Properties predicted by machine learning for materials that may not exist

When an Os(0001) [P6₃/mmc] contact on K₂S(111) [Fm3̄m], coincidence cell 2 is calculated with ML-r2SCAN+rVV10 with HSE06 band edges (remark: this method failed a lab check), the n-type Schottky barrier is 2.31 eV.
We ran ML-r2SCAN+rVV10 with HSE06 band edges on a PdSb₂(100) [Pa3̄] contact on InSe(0001) [P6̄m2] (remark: this method failed a lab check) and found that its n-type Schottky barrier is 0.04 eV.
When a PtGe₂(110) [Pnnm] contact on LiRhO₂(0001) [R3̄m] is calculated with ML-r2SCAN+rVV10 with HSE06 band edges (remark: this method failed a lab check), the n-type Schottky barrier is 1.75 eV.
We ran ML-r2SCAN+rVV10 with HSE06 band edges on a NbP(001) [I4₁md] contact on AlSb(111)A [F4̄3m], coincidence cell 2 (remark: this method failed a lab check) and found that its n-type Schottky barrier is 0.96 eV.
When a Zr₃AlN(001) [Cmcm] contact on BAs(110) [F4̄3m] is calculated with ML-r2SCAN+rVV10 with HSE06 band edges (remark: this method failed a lab check), the n-type Schottky barrier is 1.27 eV.
We ran ML-r2SCAN+rVV10 with HSE06 band edges on a Sc₃InN(100) [Pm3̄m] contact on La₂Zr₂O₇(110) [Fd3̄m] (remark: this method failed a lab check) and found that its n-type Schottky barrier is 1.19 eV.
When a NiSi₂(110) [Fm3̄m] contact on HgF₂(111) [Fm3̄m] is calculated with ML-r2SCAN+rVV10 with HSE06 band edges (remark: this method failed a lab check), the n-type Schottky barrier is -0.24 eV.
When I4/mmm Y2BiO2(101) on R-3c AlF3(01-12) is calculated with ML-r2SCAN+rVV10 with HSE06 band edges (remark: this method failed a lab check), the n-type Schottky barrier is 2.54 eV.